Task: estimate the ML-r2SCAN+rVV10 result for a monoclinic Ga₂GeO₅(010) slab [C2/c, no. 15].
Answer: E_vac − E_VBM 7.63 eV